Estimated by a model fitted to DFT

- cubic BAs [F-43m], Ni at a B site next to substitutional Ti on the B sublattice: surrogate HSE06 (remark: shallow levels aren't counted) transition level above valence band (0/-1) 1.39 eV
- diamond, Sn on C's site next to interstitial Li: ML-estimated HSE06 (remark: shallow levels aren't counted) energy of the +1/0 transition above the valence band top 3.89 eV
- TiO2 [P42/mnm], Fe_i with charge 0, rutile: surrogate HSE06 migration barrier 0.67 eV
- WS2, Ge atom at an interstitial site [+2], bulk 2H: ML-r2SCAN migration barrier 1.31 eV
- α-CaF2, single F interstitial and W at a site normally held by Ca side by side: ML-predicted HSE06 charge-neutral pair binding energy 5.52 eV
- theta-Al2O3, interstitial H atom and C at a site normally held by Al side by side: ML-estimated HSE06 reaction energy gain for C_Al(+1) + H_i(-1) → C_Al–H_i(0) 3.54 eV
- alpha-quartz SiO2, Sc atom occupying a Si site beside substitutional C on the Si sublattice: estimated HSE06 binding energy (attraction positive) for C_Si(+1) + Sc_Si(0) → C_Si–Sc_Si(+1) 1.35 eV
- 2H-WSe2 [P63/mmc], nearest-neighbor pair of a C_i interstitial and S substituting for Se: surrogate HSE06 (remark: shallow levels aren't counted) transition level above valence band (+1/0) 0.89 eV
- zinc-blende GaAs [F-43m], nearest-neighbour configuration of the Ga_As substitutional defect and Hf substituting for Ga: ML-predicted HSE06 (remark: shallow levels aren't counted) +1/0 level relative to the VBM 0.16 eV
- zinc-blende AlAs, C on Al's site next to N on As's site: surrogate HSE06 binding energy evaluated at the valence band's top -0.09 eV
- diamond cubic Si [Fd-3m], B on Si's site next to S on Si's site: surrogate HSE06 complex binding energy, B_Si(-1) + S_Si(+2) → B_Si–S_Si(+1) 0.8 eV
- Si2N2O [Cmc21], 1NN complex of an interstitial H atom with a single O vacancy: ML-estimated HSE06 pair binding energy (v_O(-2) + H_i(-1) → v_O–H_i(-3)) -0.27 eV